Crystal	Symmetry	Theory	Reflectivity below the band gap
BaIrV2O8	C2/m	ML-r²SCAN	0.164
KSnPuF7	#63	ML-HSE	0.0537
La2TeO6	#14	ML-HSE	0.094
Na2HTeSO5F3	#14	ML-HSE	0.0487
CuTa2F12	#2	ML-HSE	0.0401
ScAl3(BO3)4	#155	ML-r²SCAN	0.078
Li4Ag2Ge3Te6Se3	#26	ML-r²SCAN and r²SCAN+rVV10	0.213
BaGaTaO5	#15	ML-HSE	0.102
Sr3MgTa2O9	#166	ML-HSE	0.106
SnVO4	#113	ML-HSE	0.155
CoSO3·5H2O	P1	ML-HSE	0.0488
BaAg2TiSe3S	#1	ML-r²SCAN and r²SCAN+rVV10	0.223
HfSnGe2O7	#5	ML-r²SCAN	0.117
CdCl2	P63mc	ML-HSE	0.080
ScTlBPF12	C2	ML-HSE	0.0328
SrThTeO6	#149	ML-r²SCAN	0.089
YAsS4	I41/acd	ML-HSE	0.166
Ge2P2S6	#62	ML-HSE	0.195
MgTe2O5	#60	ML-HSE	0.112
Ti2TlH7C2O2	#11	ML-r²SCAN and r²SCAN+rVV10	0.130
V2O2F3	#9	ML-r²SCAN+U and HSE06	0.119
Y3AlTe6	Cmc21	ML-HSE	0.229
Ba3Hf2GeO9	P21	ML-HSE	0.103
Sr2PbZrO6	#26	ML-HSE	0.121